Estimates, from a fitted model

For each compound: ML-estimated thermal conductivity [W m⁻¹ K⁻¹]; ML-estimated Young's modulus E [GPa]; ML-estimated incompressibility [GPa]; ML-estimated melting point [K]
tantalum niobium silicide Ta₄.₅₈Nb₀.₄₂Si₃: 17.3, 320, 221, 2765
ordered GdHfIn₃Te₁.₅Se₆.₅: 0.64, 48, 36.5, 1290
Li3YbAs2: 3.23, 90, 49.7, 1411
Co2(BiO3)(OH)·H2O: 1.91, 76, 55, 966
silver rubidium iodide AgRbI₂: 0.329, 16, 14.6, 685
In1.7Cu0.7Se2.3: 2.53, 50, 49.1, 1089
C2/m Sc0.53Yb1.47Si2O7: 3.94, 200, 157, 2126
TlCl0.5Br0.5: 0.459, 24, 23.0, 691